A fitted model's guesses (not simulated directly)

With ML-r2SCAN, we obtain for Ti10In3Sb3 (space group P-62m) a reflectivity (633 nm) of 55 %.
Calculations on Ga1 Ni4 Pd1 (space group Cmmm, orthorhombic) with ML-r2SCAN yield a reflectivity (633 nm) of 66 %.